According to ML-DFT-r2SCAN, Mn7Mo2 (space group C2/m) has a bulk modulus B of 103 GPa.
At the ML-r²SCAN+rVV10 level, C14H9Cl2NO5 (space group #2) shows a modulus of rigidity (G) of 6.0 GPa.
According to ML-DFT-r2SCAN, RuRh2 (space group C2/m) has a predicted VBM–CBM gap of 0.00 eV.
According to an ML model of a learned potential, Se-Ga-S glass (35 at.% Ga and 19 at.% S, balance Se) has a volumetric mass density of 4.14 g/cm3.
At the ML-r²SCAN+rVV10 with HSE06 band edges level, Bi2Se3 monolayer/Al(110) (remark: this method failed a lab check) shows a Schottky barrier to the conduction band of -0.85 eV.
According to ML-DFT-HSE06, Te on P's site in Cd2GeP4 (space group Pnma) (remark: further charges may be stable) has a donor level (0/+1) above E_v of 1.20 eV.
According to ML-DFT-HSE06, Ba3Ca9Zn4S16 (space group #22) has a predicted VBM–CBM gap of 3.20 eV.
At the ML-r²SCAN0 level, Ba4Tb2Zn2O9 (space group #2) shows a total (electronic + ionic) dielectric constant of 19.1.
According to ML-r²SCAN+rVV10 with HSE06 band edges, P63/mmc WSe2(0001) on Pnma Sb2Se3(100), fit 2 has a valence band offset ΔE_v (positive if lower in the substrate) of 0.32 eV.
According to ML-DFT-r2SCAN, a (10-11)-oriented surface of Rb4CdAs2 (space group #166) has a γ_surf of 0.18 J/m2.
At the ML-DFT-r2SCAN level, Zr3Ru2Zn (space group #123) shows a formation energy of -0.58 eV atom⁻¹.
According to ML-DFT-r2SCAN, K4Ta3NbSiO14 (space group P21/m) has a hole mass of 4.7 m_0.
At the ML-DFT-PBEsol level, In2WCN2 (space group Amm2) shows a bulk modulus B of 147 GPa.
At the ML-DFT-r2SCAN level, HfMnMg2 (space group Cmcm) shows a Drude plasma frequency of 2.97 eV.
At the ML-DFT-HSE06 level, spinel MgCr2S4 shows an optical permittivity ε_opt of 6.52.
At the ML-r²SCAN+U level, Rb2Mn(TeCl4)F3 (space group #2) shows a hole mass of 5.5 m_0.